A fitted model's guesses for known or invented materials (not simulated directly):

ML-HSEsol run on Zn₂In₂Te₅ in P2₁ finished: predicted bandgap = 1.64 eV
ML-r²SCAN run on amorphous SiO₂ with a CuTi metal gate (remark: a learned potential made the glass; this method failed a lab check) finished: effective gate work function φ_m,eff = 3.93 eV
ML-r²SCAN with HSE06 band edges run on KVO2F2 in P21, O vacancy, in the growth that favours it most (remark: further charges may be stable) finished: defect formation energy E^f for a mid-gap Fermi level = -0.74 eV
ML-r²SCAN run on Na₂Pb₃PuS₆ in C2/m finished: predicted bandgap = 0.59 eV
ML-r²SCAN run on La₃RhGa in C2/m finished: E_form = -0.59 eV/atom
ML-r²SCAN run on La₂CrCoB₆W₂ in R3̄m finished: predicted bandgap = 0.00 eV
ML-r²SCAN run on amorphous Sn47Sb40Ga13 oxide (remark: a learned potential made the glass) finished: low-frequency dielectric constant = 14.1
ML-r²SCAN run on BaIn₆Ge₂ in P4/mmm finished: bare plasma frequency ω_pl = 5.33 eV